Estimates, from a fitted model

# ML-estimated formation energy [eV/atom]; ML-estimated shear modulus [GPa]; ML-estimated melting point [K]; ML-estimated highest optical mode frequency [cm⁻¹]
La3Pb, -0.52 23.1 1589 111
LuBrSe [R-3m], -2.07 16.7 1581 209
Cs4Dy4Ge5Mo4O26, -2.52 38.4 1712 908
S3Ge, -0.35 10.6 666 482
PCe3, -0.86 27.1 1419 234
VO3 [R-3], -2.12 29.1 761 1015
SrAl2GeSe6, -1.12 19.3 1179 398
Sr4PdO6, -2.50 56 2002 548